Estimates, from a fitted model

ML-estimated enthalpy of formation ΔH_f [eV per atom]:
ScSi3Au6 = -0.31
Ce2FeO3 = -3.0
TiNi5 = -0.30
La2OF4 = -4.3
GePd3 = -0.49
Re3O = -0.35
Nd3GdGa4O12 = -3.1
YPd2 = -0.8